Learned estimates of DFT results for known or invented materials (not simulated directly).

Crystal & Functional & Remark & Formation energy [eV/atom] \\
\hline
amorphous Cu-Y-Si-Hf (24 at.% Y, 11 at.% Si and 6 at.% Hf, balance Cu) & ML-r²SCAN & a learned potential made the glass & -0.2 \\